Estimates, from a fitted model

Columns: ML-estimated volume per atom [Å³]; ML-estimated shear modulus [GPa]; ML-estimated melting point T_m [K]
LiSmCCl8, 25, 7.2, 487
YbZn3, 18.8, 36, 1002
Mg2H5SeO7Cl, 11.0, 21, 756
N2H5C6TeIO5, 13.1, 7.4, 502
Eu2B5H7N4O14, 10.2, 26, 835
NdHo6TaTi6O25, 12.0, 90, 2065
Pr2Ti3Cr6TeO30, 14.6, 29, 1161
DyFe2Si2, 15.2, 72, 1824
Na2Sr5Sn4, 34, 18, 1211
K2V3Co3H6O16, 11.2, 29, 1007
Ni2Hg2H6O, 10.5, 17, 572
CsSi2BP2H5S6, 20, 8, 693
Sr2Y2Co4O11 (space group Pmmm), 11.3, 76, 1698
Li2CaP2H16Se6O8, 13.0, 10, 565
Ho7S5F11, 14.9, 59, 1772
CaGdO3, 14.4, 56, 2086
Na4HfW4O16, 14.3, 27, 1138
MnSrSi2O6 (space group C2/c), 12.2, 54, 1522
LaSeBrO3 (space group P4/nmm, #129), 18.5, 24, 1199
EuMgPb, 30, 24, 1246
YbSO3F, 13.3, 32, 1152
Si3H5AuIN, 17.1, 7.7, 532
Mg2Ba(AsO4)2, 12.9, 44, 1524
LaGa4Ru, 18.6, 53, 1438